# Values estimated by a neural network for materials that may not exist (not calculations)

We ran ML-r2SCAN meta-GGA on Sc3Rh2CuAl3 (P-62m) and found that its D(E_F) is 0.600 per eV per atom.